Estimated by a model fitted to DFT

Crystal, Theory, Remark, W_sep [J m⁻²]
fcc Au(110) on tetragonal Ti2N(110), ML-r²SCAN+rVV10, -, 4.13
Ga(010)–B-terminated aluminium diboride-type AlB2(0001) interface, ML-r²SCAN+rVV10, "this method has passed no lab check, and failed one on pairs that react", 2.05
trigonal CaMg2Bi2(0001) on cubic CdTe(111)B, ML-r²SCAN+rVV10, -, 0.93
AuCu3-type TmIn3(111) on hexagonal TaSi2(0001), ML-r²SCAN+rVV10, -, 2.36
Pm-3m ThRh3(100) on P63/mmc YSF(10-10), ML-r²SCAN+rVV10, this method failed a lab check: work of separation, 1.9
cubic Rb2O(111) on cubic CdS(110), ML-r²SCAN+rVV10, -, 0.38
rhombohedral Ni3S2(10-11) on cubic YSb(100), ML-r²SCAN+rVV10, -, 1.08
cubic MgAu(111) on tetragonal MnIr(112), ML-r²SCAN+rVV10, -, 3.04
cubic AuZn(100) on tetragonal ZrSiS(001), ML-r²SCAN+rVV10, -, 1.04
Cmcm ScGe(001) on Fm-3m CeO2(111), ML-r²SCAN+rVV10, this method failed a lab check: work of separation, 1.77
cubic KCl(110) on cubic PbSe(100), ML-r²SCAN+rVV10, -, 0.34
rock-salt TbAs(100) on hexagonal YCuO2(11-20), ML-r²SCAN+rVV10, this method failed a lab check: work of separation, 1.2